Rough figures, taken from calculations and perturbed at random.

For diffusion of the N_O-V_O complex in wurtzite BeO (P63mc, singly positive), the migration energy for two-dimensional diffusion in the (0 0 1) plane at the approximate HSE06 level of theory is 2.72 eV.
Estimated migration energy for two-dimensional diffusion in the (0 0 1) plane for bromine hopping between interstitial positions in ordered zinc-blende InGaAs2 (P-4m2, singly positive) (approximate r2SCAN): about 1.6 eV.
Here the migration energy for two-dimensional diffusion in the (0 0 1) plane for calcium hopping between interstitial positions in wurtzite BeO (P63mc, doubly positive) (remark: r2SCAN's barrier changed by +0.30 eV from the smaller supercell to the larger, so it may not be converged in the cell's size) is given by approximate r2SCAN as about 1.89 eV.
We consider diffusion of the As_N-V_N complex in hexagonal BN (P63/mmc, singly positive), for which the approximate r2SCAN migration energy for two-dimensional diffusion in the (0 0 1) plane is 5.55 eV.
For the energy barrier for three-dimensional migration for nickel hopping between interstitial positions in CdTe (net charge 0) (remark: The lowest form's or the saddle's largest moves, in the smaller cell and then in HSE06, add up to over 0.8 Å, so HSE06's value is less sure), the approximate HSE06 value is 0.22 eV.
We consider copper hopping between interstitial positions in AlAs (singly positive), for which the approximate HSE06 energy barrier for three-dimensional migration is 0.1 eV.
Checked the approximate r2SCAN energy barrier for three-dimensional migration for diffusion of the Ga_Rh-V_Rh complex in Rh and got 1.71 eV.
The approximate HSE06 data give the migration energy for two-dimensional diffusion in the (0 0 1) plane for Cu migration by the vacancy mechanism in BeO (P63mc, wurtzite, on Be's site, paired with a vacancy of Be, charge -2, unpaired electrons: 1) as about 2.16 eV.
What does approximate HSE06 give for the energy barrier for three-dimensional migration of zirconium hopping between interstitial positions in Si (net charge 0, unpaired electrons: 2) (remark: At the lowest form or the saddle a carrier is only weakly bound, and spreads over much of the supercell)? about 2.22 eV.
Modelling cobalt hopping between interstitial positions in hexagonal La2O3 (P-3m1, net charge 0, unpaired electrons: 1) with approximate r2SCAN, one finds that the migration energy for two-dimensional diffusion in the (0 0 1) plane is 0.41 eV.
